Estimates, from a fitted model

Columns: ML-estimated average volume per atom [Å³/atom]; ML-estimated total thermal conductivity [W/m·K]; ML-estimated CTE [10⁻⁶/K]; ML-estimated incompressibility [gigapascals]
Ti0.71Mg0.29N: 9.65, 21.1, 9.6, 240
Ba$_3$Sr$_2$P$_4$O$_{15}$: 14.34, 1.61, 15.2, 73
ScBa$_2$O$_5$: 15.87, 1.74, 16.5, 90
CuH22SO15: 8.58, 1.89, 22.2, 23
AgBiCu$_4$O$_6$: 12.70, 1.77, 10.0, 80
PWO4: 12.30, 8.2, 7.2, 90
KAl$_9$Co$_2$ (No. 191): 17.58, 53, 14.3, 79
HfNiSi: 14.60, 7.5, 9.2, 180
SiH$_{10}$C$_4$O$_4$: 9.68, 2.47, 26.7, 10
TbNi2IrSe6: 19.12, 1.39, 12.4, 80
In0.1Al0.9NiAs: 15.36, 14.4, 12.3, 110
V2S2O9: 11.69, 5.01, 13.3, 44
Sr2Rh0.6Al0.4TaO6: 12.27, 2.29, 8.3, 170
Ba$_2$Cu$_3$(TeO)$_2$: 20.7, 2.33, 17.4, 56
BBaCoO$_4$: 12.64, 3.21, 10.3, 90
SiH$_2$CF$_3$: 12.14, 2.38, 28.3, 10
Mo$_2$P$_2$O$_9$: 12.06, 8.3, 8.4, 64
MgTeH$_2$C$_6$N$_4$: 15.62, 2.67, 19.2, 16
C$_4$H$_4$AuF$_2$ (No. 14): 11.39, 1.54, 30.5, 12
Sr$_4$In$_2$I$_5$S$_4$: 32.5, 0.65, 20.7, 28
RbNd3Ga4Ge2O15: 13.51, 1.85, 8.0, 120
Y$_3$SbO$_3$: 18.56, 2.25, 12.1, 100
Sr3Si3Bi4Ir3Pd10: 19.14, 13.7, 13.0, 110
O0.97S0.03: 14.61, 1.90, 37.7, 6.9